Properties predicted by machine learning for known or invented materials (not first-principles results):

compound; space group; theory; surface energy per unit area [J/m²]
orthorhombic Ag2SiTe2S(010) slab; Cmc21; ML-r²SCAN+rVV10; 0.3
trigonal BaNi8(2-1-11) slab; P-31m; ML-r²SCAN; 1.2
trigonal Ta2LiS6(2-1-12) slab; P-31m; ML-r²SCAN; 0.1
hexagonal Bi4Ti15C8N2(11-21) slab; P63/m; ML-r²SCAN; 1.5
rhombohedral TmCaO2(10-14) slab; R-3m; ML-r²SCAN+rVV10; 1.0
monoclinic SiO2(010) slab; P21/c; ML-r²SCAN; 1.6
tetragonal Ag2PdY3(103) slab; P4/mmm; ML-r²SCAN; 1.1
monoclinic HfY5Li2SbN4(11-1) slab; C2/m; ML-r²SCAN; 1.0